These calculated values have been blurred a little, so none is exact

When Pt interstitial in the 0 charge state in germanium is calculated with approximate r2SCAN, the activation energy for migration (in all three dimensions) is 0.69 eV.